At the ML-r2SCAN on a learned potential's paths level, migration of the Te vacancy in gallium tantalum telluride (GaTaTe$_4$) (space group P2/c, #13) (ion charge: -2, path: the easiest) shows a diffusion barrier of 1.00 eV.
At the ML-r2SCAN+U on a learned potential's paths level, migration of the O vacancy in Ta$_3$WP$_6$O$_{24}$ (space group R3, #146) (ion charge: -2, path: the easiest) shows a diffusion barrier of 1.21 eV.
At the ML-r2SCAN+rVV10 on a learned potential's paths level, migration of the F vacancy in Sr$_5$Sb$_3$F (space group I4/mcm, #140) (ion charge: -1, path: the easiest) shows a diffusion barrier of 2.20 eV.
According to ML-r2SCAN on a learned potential's paths, migration of the Sn vacancy in Sn (space group Im$\bar{3}$m, #229) (path: the easiest) has a diffusion barrier of 0.12 eV.
According to ML-r2SCAN on a learned potential's paths, La migration by the interstitial mechanism in La5Ta2O12 (space group C2/m) (charge: 3, path: the easiest) has a diffusion barrier of 2.10 eV.
At the ML-r2SCAN+rVV10 on a learned potential's paths level, migration of the Ba vacancy in barium strontium aluminum oxide (Ba$_2$Sr$_2$Al$_2$O) (space group I4/mmm, #139) (ion charge: 2, path: the easiest) shows a diffusion barrier of 0.69 eV.
According to ML-r2SCAN on a learned potential's paths, interstitial Co diffusion in vanadium cobalt phosphide (VCoP) (space group Pnma, #62) (path: the easiest) has a diffusion barrier of 1.27 eV.
At the ML-r2SCAN on a learned potential's paths level, migration of the Nb vacancy in niobium carbide (Nb$_8$C$_5$) (space group R$\bar{3}$m, #166) (path: the easiest) shows a diffusion barrier of 3.52 eV.
According to ML-r2SCAN on a learned potential's paths, migration of the Zn vacancy in zinc cobalt hafnium selenide (Zn$_2$CoHfSe$_4$) (space group I$\bar{4}$2m, #121) (ion charge: 1, path: the easiest) has a diffusion barrier of 0.91 eV.
At the ML-r2SCAN on a learned potential's paths level, migration of the Y vacancy in yttrium aluminum oxide (Y$_3$Al$_5$O$_{12}$) (space group Ia$\bar{3}$d, #230) (ion charge: 3, path: the easiest) shows a diffusion barrier of 2.99 eV.
According to ML-HSE06 on a learned potential's paths, interstitial Ra diffusion in radium zirconium titanium oxide (Ra$_2$ZrTiO$_6$) (space group I4mm, #107) (ion charge: 2, path: the easiest) has a diffusion barrier of 0.01 eV.
According to ML-r2SCAN on a learned potential's paths, interstitial S diffusion in C$_{15}$H$_{16}$N$_2$O$_5$S (space group P$\bar{1}$, #2) (ion charge: 3, path: the easiest) has a diffusion barrier of 0.73 eV.
According to ML-r2SCAN on a learned potential's paths, interstitial N diffusion in manganese lanthanum nitride (MnLa$_2$N$_2$) (space group I4/mmm, #139) (path: the easiest) has a diffusion barrier of 1.00 eV.
According to ML-r2SCAN on a learned potential's paths, migration of the Sr vacancy in strontium bismuth tantalum oxide (SrBi$_2$Ta$_2$O$_9$) (space group Cmc2$_1$, #36) (ion charge: 2, path: the easiest) has a diffusion barrier of 4.19 eV.
At the ML-r2SCAN on a learned potential's paths level, migration of the O vacancy in Sr$_5$Sb$_2$O$_2$ (space group Ima2, #46) (ion charge: -2, path: the easiest) shows a diffusion barrier of 1.75 eV.
According to ML-r2SCAN on a learned potential's paths, migration of the Rh vacancy in CePdRh$_3$ intermetallic (space group I4mm, #107) (path: the easiest) has a diffusion barrier of 1.21 eV.